ML-r2SCAN predicts that the (010) surface plane of titanium carbide (Ti2C) [Pbcn] has an electron work function of 3.23 eV.
an ML model of the study of adsorption in HSE06 (starting from r2SCAN+rVV10's structures) predicts that the (132) surface plane of Zr3RhBi7 intermetallic [Pmmm] has a DFT-HSE06 adsorption energy of atomic sulfur of -1.63 eV.
ML-r2SCAN+U predicts that sodium chromium nickel sulfide (Na16Cr3NiS16) [R-3m] has a CBM effective mass of 6.7 m_e.
an ML model of a dielectric-dependent hybrid + spin-orbit coupling predicts that the CaZrxSn1−xO3 (x = 0.75)/NaTaO3 heterojunction, coherently strained to (001)-oriented SrHfO3 (remark: this method failed a lab check) has a valence-band offset (CaZr0.75Sn0.25O3 minus NaTaO3) of -0.56 eV.
ML-r2SCAN+rVV10 predicts that amorphous Al57H16Ta18C9 at 2.206 g/cm³ (remark: a learned potential made the glass) has a formation energy relative to the pure elements of 0.05 eV atom⁻¹.
ML-HSE06 predicts that Pr on Mg's site in LiMgAgSnS4 [P21/m] (remark: further charges may be stable; 4f levels left out) has a (0/+) CTL above the VBM of 1.83 eV.
ML-r2SCAN gives lanthanum uranium oxide (La2U2O9) [Pmmm] a CBM effective mass of 9.2 m_e.
ML-r2SCAN predicts that Cs2Na3AgH12Ir2 [C2/c] has an ε_inf of 3.39.